Predictions of a model fitted to DFT (not calculations).

- NdAu₃Si₂ (space group P2₁/m, no. 11): ML-r2SCAN (remark: 4f levels left out) predicted band gap 0.00 eV
- Ge(110) with a TaAl₃ overlayer: ML-r2SCAN specific interface energy γi 1.22 J/m²